monoclinic Ba5Zn2(TlO3)4F2 in C2/c by ML-r2SCAN → mean electron effective mass 0.4 electron masses